Approximate values: calculated results with some random noise added.

At the approximate r²SCAN level, the complex binding energy (> 0 is attractive) for C$_{B}^{•}$ + H$_{i}^{•}$ -> (C$_{B}$–H$_{i}$)$^{••}$ for a H–C defect pair (H$_{i}$–C$_{B}$) in cubic boron nitride (BN) (F$\bar{4}$3m) is -0.6 eV.
At the approximate HSE level, the complex binding energy (> 0 is attractive) for Ba$_{Hf}$′′ + Zr$_{Hf}^{×}$ -> (Ba$_{Hf}$–Zr$_{Hf}$)′′ for Ba on Hf's site next to Zr on Hf's site in monoclinic HfO2 (P21/c) is about 0.2 eV.
Checked the approximate HSE complex binding energy (> 0 is attractive) for Cl$_{O}^{•}$ + La$_{Al}^{•}$ -> (Cl$_{O}$–La$_{Al}$)$^{••}$ for a La–Cl defect pair (La$_{Al}$–Cl$_{O}$) in alpha-aluminum oxide and got 0.3 eV.
The entry for Mg on In's site next to a vacancy of In in bixbyite In2O3 (Ia-3) records the approximate r²SCAN complex binding energy (> 0 is attractive) for Mg$_{In}$′ + V$_{In}^{×}$ -> (Mg$_{In}$–V$_{In}$)′ as about 0.1 eV.
